Every entry in this file is a machine-learned estimate of what the listed functional would return, not a calculated or measured result. Some random noise has been added.

The relaxed work of separation obtained with ML-predicted r2SCAN+rVV10 for Ag(111) bonded to TaN(001) (rock salt structure) with S impurities at 1.1e15 cm⁻² in between (remark: this method has passed no lab check, and failed one on pairs that react) is 1.6 J/m2.
The ML-predicted r2SCAN+rVV10 value of the work of separation (relaxed, with the impurity staying on whichever surface gives the lower energy) for the RuAl(110)-on-ζ-Fe2N-type Mo2C(111) interface carrying 8.2e14 atoms/cm² of H (remark: this method has passed no lab check, and failed one on pairs that react) is 2.8 J/m².
What does ML-predicted r2SCAN+rVV10 give for the relaxed work of separation of In(101)/C-ended W2C(110) (ζ-Fe2N structure) with N at an areal density of 13.8 nm^-2 between film and substrate (remark: this method has passed no lab check, and failed one on pairs that react)? 1.2 J/m2.
Note that the ML-predicted r2SCAN+rVV10 relaxed adhesion energy (work per area to split the interface, minimized over which surface keeps the impurity) for a film of Bi(0001) on NbO(110) (niobium monoxide structure) with Mn at a coverage of 0.83 ML at the interface (remark: this method has passed no lab check, and failed one on pairs that react) is about 2.17 J/m².
The ML-predicted r2SCAN value of the relaxed separation work (lower of the values for leaving the impurity on the film or on the substrate) for the Pd(001)/Y2SiO5(-111) (X2 oxyorthosilicate structure) stack with a sheet density of 5.3e14 B atoms per cm² between the layers (remark: not checked against measurements) is 0.87 J/m2.
With exchange and correlation described by ML-predicted r2SCAN, the relaxed adhesion energy (work per area to split the interface, minimized over which surface keeps the impurity) for the Ru(0001)/anti-CdI2-type Ta2C(01-12) interface with F at 1/4 monolayer coverage (remark: not checked against measurements) is 2.52 J/m2.
In this work, the relaxed separation energy per unit area for Co(0001) on Pt-ended PtCoO2(0001) (delafossite structure) with B at a dose of 8.3e14 cm^-2 where the two meet (remark: not checked against measurements) at the ML-predicted r2SCAN level is about 4.99 J/m².
Property: relaxed separation work (lower of the values for leaving the impurity on the film or on the substrate); system: a film of Re(0001) on wolframite-type MgWO4(-111) with 9.0 Cl atoms per square nanometre at the interface (remark: not checked against measurements); ML-predicted r2SCAN value: about 0.0 J/m².
We consider Cu(111) deposited over 5.7e14 atoms/cm² of O on TaN-ended TaN(11-21) (ε-TaN structure) (remark: this method has passed no lab check, and failed one on pairs that react), for which the ML-predicted r2SCAN+rVV10 relaxed adhesion energy (work per area to split the interface, minimized over which surface keeps the impurity) is 1.7 J/m².
The predicted work of adhesion (energy per area to part the interface into relaxed surfaces, leaving the impurity where the energy is lower) for Ag(111) on Mo-ended A15-type Mo3Si(001) with Mg at a coverage of 0.55 ML where the two meet (remark: this method has passed no lab check, and failed one on pairs that react), using ML-predicted r2SCAN+rVV10, is about 2.0 J/m2.
For reference, the ML-predicted r2SCAN relaxed interfacial work of separation for In(101) bonded to SrMoO3(110) (cubic perovskite structure) with B at 7.2 atoms per nm² in between (remark: not checked against measurements) is about 0.9 J/m².
The value we adopt for the ML-predicted r2SCAN+rVV10 relaxed adhesion energy (work per area to split the interface, minimized over which surface keeps the impurity) of rock salt-type LiCl(001) coated with Pt(001), with C at a coverage of 0.38 ML at the boundary (remark: this method failed a lab check: a work of adhesion's change between two substrates) is about 0.6 J/m2.
For Cu(111) on LaGaO3(100) (orthorhombic perovskite structure) with 4.7e14 Mg atoms per square centimetre trapped beneath the film (remark: not checked against measurements), ML-predicted r2SCAN gives the relaxed film-substrate work of separation as 1.2 J/m2.
ML-predicted r2SCAN+rVV10 separation energy per unit area (after relaxation, impurity kept on the side that minimizes the energy) for La2O3(0001) (A-type sesquioxide structure) covered first with S impurities at 1.2e15 cm⁻² and then with Mo(110) (remark: this method failed a lab check: a work of adhesion's change between two substrates): 0.7 J/m².
What does ML-predicted r2SCAN give for the work of separation after relaxation of a film of Pd(001) on SrMoO3(110) (cubic perovskite structure) with Cl impurities at 6.8e14 cm⁻² at the interface (remark: not checked against measurements)? 0.61 J/m².
